## a-Ga–Si–B (60 at.% Ga, 11 at.% Si and 29 at.% B)
ML-r2SCAN results
remark: a learned potential made the glass
mass density (ρ): 5.33 g/cm^3